# A fitted model's guesses for known or invented materials

compound; space group; functional; result
orthorhombic Ta4ZnO11; No. 46; ML-r2SCANh; density 8.3 g cm⁻³
monoclinic ZrCaTeO6; No. 14; ML-DFT-r2SCAN; electron effective mass m_e* along the c direction 1.5 m_e